Estimated by a model fitted to DFT

## Si (Fd-3m), Re migration by the interstitial mechanism, diamond-cubic, charge 0
ML-predicted r2SCAN results
migration barrier: 1.57 eV